| formula | space group | case | functional | remark | donor level (0/+) above Ev [eV] |
|---|---|---|---|---|---|
| tetragonal ordered Mg0.2Cd0.8S | #82 | vanadium substituting for Cd | ML-DD-RSH-CAM | further charges may be stable | 2.2 |